Neural-network predictions for possibly hypothetical materials:

Formula & Space group & System & Functional & Result \\
\hline
Cr$_{3}$CuPd$_{8}$ & P1, triclinic & - & ML-HSE06 hybrid DFT & predicted energy gap 0.0 eV \\
LiCaInAsS & R-3m & neutral S vacancy, S-rich & ML-r2SCAN meta-GGA & defect formation energy 5.1 eV \\